| compound | space group | system | functional | remark | result |
|---|---|---|---|---|---|
| film of tetragonal ZnIn2Se4(100) on tetragonal SnF4(001) | - | - | ML-r2SCAN+rVV10 with HSE06 band edges | - | valence offset (film less substrate) 4.58 eV |
| hexagonal Tm(0001) on monoclinic Nb6C5(11-1) | - | - | ML-r2SCAN+rVV10 | this method failed a lab check | work of separation 3.69 J/m² |
| MgIn2Se4 | Imma | Se vacancy | ML-DD-RSH-CAM | further charges may be stable | transition level above valence band (0/-1) 1.58 eV |
| amorphous Ge37Ga14Sb8Se41 | - | - | ML-r2SCAN+D3 | a learned potential made the glass | predicted gap without tail states 1.37 eV |
| (100) Ta4Cr4Cd2Fe2O21 surface | I-4 | - | an ML model of the study of adsorption in HSE06 (starting from r2SCAN's structures) | - | adsorption energy of H by HSE06 -1.26 eV |
| MgIn/Si(111) interface | - | - | ML-r2SCAN with HSE06 band edges | this method failed a lab check | electron barrier 0.55 eV |
| In0.125Al0.6875Ga0.1875N/In0.25Ga0.75N on AlN(0001) | - | - | ML-HSE06+SOC | this method failed a lab check | hole barrier from the first layer into the second -0.68 eV |
| (100) RbY2InSe4 surface | P2/m | - | ML-r2SCAN+rVV10 | - | surface energy 0.34 J/m² |